Neural-network predictions for materials that may not exist.

Formula  Symmetry  System  Method  Remark  Result
amorphous In35Sb19Ga17Te29  -  -  ML-r2SCAN with HSE06's shift  a learned potential made the glass; this method failed a lab check  estimated Tauc-plot optical bandgap 0.3 eV
Pd3As  Cmcm  -  ML-r²SCAN  -  electron-phonon resistivity at 300 K 18 μΩ·cm
In0.9375Al0.0625P/In0.8125Ga0.1875As0.5P0.5 heterojunction, coherently strained to (001)-oriented GaAs  -  -  ML-HSE06 with spin–orbit coupling  this method failed a lab check  VBO (first layer relative to the second layer) -0.3 eV
ordered inverse spinel MgGa2O4  P4_122, No. 91  substitutional Cl on the O site  ML-HSE  further charges may be stable  charge-state transition level (0/1-) referenced to the VBM 4.9 eV
(0001) CaGaSi surface  P-6m2, No. 187  -  ML-r²SCAN  -  surface energy 1.0 J/m²
film of cubic Ti2C(111) on trigonal HfS2(0001)  -  -  ML-r2SCAN+rVV10 with HSE06 band edges  this method failed a lab check  n-type SBH 0.2 eV
a-SiPOx (Si:P = 67:33)  -  -  ML-r²SCAN  a learned potential made the glass  total dielectric constant (electronic + ionic) 4.2
Pt(001) on top of zircon-structured ZrSiO4(100)  -  -  ML-r2SCAN+rVV10 with HSE06 band edges  -  n-type SBH 2.8 eV
(01-12) Ba2PoF2 surface  P-3m1, No. 164  -  ML-r²SCAN  -  surface energy 0.4 J/m²
PbGe2Nb2O9  C2, No. 5  -  ML-r2SCAN, without spin-orbit coupling, over all directions  -  conduction-band effective mass 1.8 m_0
Ni2SbTe2  P6_3/mmc, No. 194  -  ML-r²SCAN  -  formation energy per atom -0.3 eV per atom
Cu2CdSiSe2S2  C2  As on Se's site  ML-HSE  further charges may be stable  charge-state transition level (0/1-) referenced to the VBM 0.7 eV